Neural-network predictions for materials that may not exist (not simulated directly):

Within ML-r2SCAN, LaNiIO$_6$ (P312) is found to have a m$_e$* of 0.98 m₀.
A neutral Sb vacancy in ThZrSb2 (R-3m) (Sb-rich) was studied in ML-r2SCAN, where its formation enthalpy equals 3.50 eV.
boron arsenide (100) grown on molybdenum(100) was studied in ML-r2SCAN+rVV10 (remark: this method failed a lab check), where its interface separation energy equals 4.16 J m-2.
Y$_2$Ni$_3$CoGe$_4$ (P-4m2) was studied in ML-r2SCAN, where its plasma energy equals 3.65 eV.